According to ML-r²SCAN+rVV10, amorphous Sn72Ge28 oxide (remark: a learned potential made the glass) has a Young's modulus of 108 GPa.